monoclinic Hf5TaC6 in C2/c, monoclinic by ML-r2SCAN, from the Fermi surface → mean free-carrier plasma frequency ωpl 4.72 eV
tetragonal Sc2ZrTa3N6 in I4mm, tetragonal by ML-DFT-r2SCAN → intraband plasma frequency 6.03 eV
monoclinic Ba8PdGa2 in C2/m, monoclinic by ML-DFT-r2SCAN → intraband plasma frequency 1.39 eV
tetragonal Ir2RhCa in P4/mmm, tetragonal by ML-DFT-r2SCAN → intraband plasma frequency 6.12 eV
cubic Th2V4Ge3Sb3 in Fm-3m, cubic by ML-DFT-r2SCAN → intraband plasma frequency 1.59 eV
monoclinic Bi5O2S5 in C2/m, monoclinic by ML-r2SCAN, from the Fermi surface → mean free-carrier plasma frequency ωpl 1.98 eV
tetragonal MnAlZn4Ag7Au in P4/mmm, tetragonal by ML-DFT-r2SCAN → intraband plasma frequency 6.84 eV
Ca6Nb3In in P21/m by ML-DFT-r2SCAN → intraband plasma frequency 1.53 eV